According to ML-r²SCAN+rVV10, amorphous Hf46S37Sb17 (remark: a learned potential made the glass) has a formation energy per atom (E_form) of -1.12 eV atom⁻¹. At the ML-r²SCAN+rVV10 level, amorphous Al37Hf32Sb31 oxide (remark: a learned potential made the glass) shows a formation energy per atom (E_form) of -2.80 eV atom⁻¹. According to ML-r²SCAN+rVV10, amorphous Zn61Si32Ni7 oxide (remark: a learned potential made the glass) has a formation energy per atom (E_form) of -2.16 eV atom⁻¹. At the ML-r²SCAN+rVV10 level, amorphous C53B47 (mass density 1.783 g cm⁻³) (remark: a learned potential made the glass) shows a formation energy per atom (E_form) of 0.46 eV atom⁻¹. According to ML-r²SCAN, amorphous Fe60B22Co18 (remark: a learned potential made the glass) has a formation energy per atom (E_form) of 0.01 eV atom⁻¹. At the ML-r²SCAN+rVV10 level, amorphous Te39Se38Si23 (remark: a learned potential made the glass) shows a formation energy per atom (E_form) of -0.16 eV atom⁻¹. At the ML-r²SCAN+rVV10 level, amorphous Sb40S35Ag25 (remark: a learned potential made the glass) shows a formation energy per atom (E_form) of -0.06 eV atom⁻¹. At the ML-r²SCAN+rVV10 level, amorphous Ga2O3-GeO2-WO3-Ta2O5 (31 mol% Ga2O3, 26.2 mol% WO3 and 6.9 mol% Ta2O5, balance GeO2) (remark: a learned potential made the glass) shows a formation energy per atom (E_form) of -2.07 eV atom⁻¹. At the ML-r²SCAN+rVV10 level, amorphous Ni61Al39 oxide (remark: a learned potential made the glass) shows a formation energy per atom (E_form) of -2.31 eV atom⁻¹. According to ML-r²SCAN+rVV10, amorphous TiO2-Al2O3-HfO2 (28.4 mol% HfO2 and 23.5 mol% Al2O3, balance TiO2) (remark: a learned potential made the glass) has a formation energy per atom (E_form) of -3.38 eV atom⁻¹. According to ML-r²SCAN+rVV10, amorphous Ni90La10 oxynitride with 19% N (remark: a learned potential made the glass) has a formation energy per atom (E_form) of -1.25 eV atom⁻¹. According to ML-r²SCAN+rVV10, amorphous Hf73La16Zr11 oxide (remark: a learned potential made the glass) has a formation energy per atom (E_form) of -3.75 eV atom⁻¹. According to ML-r²SCAN+rVV10, amorphous Ge60Te37As3 (remark: a learned potential made the glass) has a formation energy per atom (E_form) of 0.12 eV atom⁻¹. According to ML-r²SCAN+rVV10, amorphous C56P44 (mass density 2.106 g cm⁻³) (remark: a learned potential made the glass) has a formation energy per atom (E_form) of 0.43 eV atom⁻¹. According to ML-r²SCAN+rVV10, amorphous Ge59As25In16 (remark: a learned potential made the glass) has a formation energy per atom (E_form) of 0.03 eV atom⁻¹. At the ML-r²SCAN level, amorphous Ni86Ca14 (remark: a learned potential made the glass) shows a formation energy per atom (E_form) of 0.06 eV atom⁻¹. According to ML-r²SCAN+rVV10, amorphous Sc0.61Zr0.39O1.07N0.42 (remark: a learned potential made the glass) has a formation energy per atom (E_form) of -3.14 eV atom⁻¹. At the ML-r²SCAN+rVV10 level, amorphous Ba71Mo29 oxide (remark: a learned potential made the glass) shows a formation energy per atom (E_form) of -2.85 eV atom⁻¹. According to ML-r²SCAN, amorphous Fe46B28Co20Hf6 (remark: a learned potential made the glass) has a formation energy per atom (E_form) of -0.06 eV atom⁻¹. According to ML-r²SCAN+rVV10, amorphous Si75Mg17Ba8 oxynitride with 47% N (remark: a learned potential made the glass) has a formation energy per atom (E_form) of -2.07 eV atom⁻¹. At the ML-r²SCAN+rVV10 level, amorphous Nb2O5-SrO (46.2 mol% SrO, balance Nb2O5) (remark: a learned potential made the glass) shows a formation energy per atom (E_form) of -3.02 eV atom⁻¹. According to ML-r²SCAN+rVV10, amorphous Ge37Sb13Te20Se30 (remark: a learned potential made the glass) has a formation energy per atom (E_form) of -0.04 eV atom⁻¹. At the ML-r²SCAN+rVV10 level, amorphous H0.79Si0.21 (mass density 2.052 g cm⁻³) (remark: a learned potential made the glass) shows a formation energy per atom (E_form) of 0.04 eV atom⁻¹. According to ML-r²SCAN+rVV10, amorphous Si76Y24 oxynitride with 9% N (remark: a learned potential made the glass) has a formation energy per atom (E_form) of -2.98 eV atom⁻¹.